Estimates for ideal, clean interfaces

compound; method; remark; work of separation [J/m²]
AlTi4N3(0001) grown on Li2PdO2(001); ML-predicted r2SCAN+rVV10; this method failed a lab check: work of separation; 4.32